Machine-learning estimates for possibly hypothetical materials (not first-principles results).

Q: What does an ML model of a dielectric-dependent hybrid + SOC give for KTaO3/KTa0.25Nb0.75O3 on SrHfO3(001) (remark: this method failed a lab check)?
A: The CBO (second layer − the first layer) is -0.6 eV.

Q: What does ML-r2SCAN give for MgNd2O6Si (space group P21/c)?
A: The hole mass is 2.5 m_0.

Task: estimate the ML-r²SCAN with HSE06 band edges result for PdAs2 in contact with 6H-SiC (0001) (remark: this method failed a lab check).
Answer: electron Schottky barrier 1.0 eV

Task: estimate the ML-r²SCAN+rVV10 result for AgCd2AlTe4 (space group I-42m).
Answer: average lattice thermal conductivity κL at 300 K without isotope scattering (Boltzmann transport equation, r2SCAN) 2.1 W/m·K

Q: What does ML-r2SCAN give for the (10-1) facet of magnesium metavanadate (MgV2O6) (space group P-1)?
A: The ionization energy is 8.3 eV.

Task: estimate the ML-r2SCAN result for the (11-23) surface of V3O (space group P-31c).
Answer: surface formation energy 2.2 J/m²

Q: What does ML-r²SCAN+rVV10 with HSE06 band edges give for Fm-3m Au(111) on P6222 CrSi2(10-10) (remark: this method failed a lab check)?
A: The electron Schottky barrier is 1.1 eV.

Q: What does ML-RPBE give for Mn7Zr5(010) (space group P-1)?
A: The nitrogen adsorption energy calculated with the RPBE functional is -2.5 eV.

Task: estimate the ML-r2SCAN result for amorphous Sr75Si22Ta3 oxynitride with 34% N (remark: a learned potential made the glass).
Answer: estimated electronic band gap taking tail states into account 2.0 eV

Q: What does ML-HSE06 give for Sb vacancy in SbRhSe (space group P213) (remark: further charges may be stable)?
A: The ε(+1/0) − Ev is 0.5 eV.

Task: estimate the ML-r²SCAN+U result for Mg3Co2O7 (space group P63).
Answer: hole mass 6 m_0

Q: What does ML-r²SCAN+rVV10 give for bct In (101) on cubic BaSnO3 (100), fit 3 (remark: this method failed a lab check)?
A: The separation work is 1.3 J/m².

Q: What does ML-r²SCAN+rVV10 with HSE06 band edges give for C2/c SrGa4O7(100) on P63/mmc MoSe2(0001)?
A: The VBO (film − the substrate) is -1.4 eV.

Q: What does an ML model of the study of a defect (r²SCAN+rVV10, against HSE06's band edges) give for a N interstitial defect in titanium(IV) sulfide (TiS2) (space group R-3m) (remark: further charges may be stable)?
A: The ΔEf of the defect at midgap under optimal growth conditions for its formation is 2.1 eV.

Task: estimate the ML-r²SCAN with HSE06's shift result for Si-Sn-Zn-O glass (cation ratio Si:Sn:Zn = 47:34:19) (remark: a learned potential made the glass; this method failed a lab check).
Answer: estimated Eg (Tauc) 3.6 eV

Task: estimate the ML-r2SCAN result for Mg5Mn2Sr(010) (space group Immm).
Answer: surface formation energy 0.8 J/m²